Estimates for ideal, clean interfaces

With estimated r2SCAN+rVV10, we obtain for VIr3 (111) deposited on AlTi4N3 (0001) a work of separation of 5.96 J/m².

With estimated r2SCAN+rVV10, we obtain for CuTe (001) deposited on PdAs2 (110) a work of separation of 0.41 J/m².

Calculations on P-3m1 HfS2(0001) on 6H SiC(0001)A with estimated r2SCAN+rVV10 yield a work of separation of 0.9 J/m².

Calculations on CdTe (100) deposited on NdOBr (001) with estimated r2SCAN+rVV10 yield a work of separation of 0.19 J/m².

With estimated r2SCAN+rVV10, we obtain for Ti (0001) deposited on LuIr2 (111) a work of separation of 5.59 J/m².

Calculations on Au (111) on top of NaCl (110) (rock salt structure) with estimated r2SCAN+rVV10 (remark: this method failed a lab check: a work of adhesion's change between two substrates) yield a work of separation of 0.46 J/m².

With estimated r2SCAN+rVV10, we obtain for R-3m NaN3(11-20) on Pmn21 Cu2MgSiS4(010) a work of separation of 0.29 J/m².

With estimated r2SCAN+rVV10, we obtain for LuMg (100) deposited on B6As (10-11) (remark: this method failed a lab check: work of separation) a work of separation of 4.27 J/m².

Calculations on Ni2In3 (0001) deposited on BaMg2As2 (0001) with estimated r2SCAN+rVV10 (remark: this method failed a lab check: work of separation) yield a work of separation of 1.72 J/m².

With estimated r2SCAN+rVV10, we obtain for P6222 TaGe2(10-10) on Pm-3m HfRu(100) a work of separation of 4.22 J/m².

With estimated r2SCAN+rVV10, we obtain for cubic GeTe (110) deposited on RbDyO2 (10-14) a work of separation of 0.5 J/m².

Calculations on ScGe (001) deposited on Cr2O3 (01-12) with estimated r2SCAN+rVV10 (remark: this method failed a lab check: work of separation) yield a work of separation of 2.39 J/m².

With estimated r2SCAN+rVV10, we obtain for Co2MnGa (100) deposited on Cs (110) a work of separation of 1.01 J/m².

With estimated r2SCAN+rVV10, we obtain for NdHg (111) deposited on Y2MoO6 (110) (remark: this method failed a lab check: work of separation) a work of separation of 1.88 J/m².

Calculations on PdTe2 (0001) deposited on TaSi2 (0001) with estimated r2SCAN+rVV10 yield a work of separation of 1.5 J/m².

With estimated r2SCAN+rVV10, we obtain for Y2C3 (110) deposited on ZnSe (110) (remark: this method failed a lab check: work of separation) a work of separation of 1.67 J/m².

With estimated r2SCAN+rVV10, we obtain for NbAs (001) deposited on CaS (100) (remark: this method failed a lab check: work of separation) a work of separation of 0.97 J/m².

With estimated r2SCAN+rVV10, we obtain for Li2S (111) deposited on GaAs (111)A a work of separation of 0.76 J/m².

With estimated r2SCAN+rVV10, we obtain for P4132 Nb3Al2C(100) on Fm-3m LaTe(100) a work of separation of 1.7 J/m².

Calculations on CuAl2 (211) deposited on SrHBr (001) with estimated r2SCAN+rVV10 (remark: this method failed a lab check: work of separation) yield a work of separation of 0.27 J/m².

Calculations on Y2BiO2 (001) deposited on WO3 (001) with estimated r2SCAN+rVV10 (remark: this method failed a lab check: work of separation) yield a work of separation of 2.85 J/m².

With estimated r2SCAN+rVV10, we obtain for NiAl (110) on top of Al2O3 (100) (β-gallia structure) (remark: this method failed a lab check: a work of adhesion's change between two substrates) a work of separation of 0.55 J/m².

Calculations on W2B (101) deposited on TmMg (100) with estimated r2SCAN+rVV10 yield a work of separation of 3.78 J/m².

With estimated r2SCAN+rVV10, we obtain for PrHg (111) deposited on Co2Si (001) a work of separation of 2.7 J/m².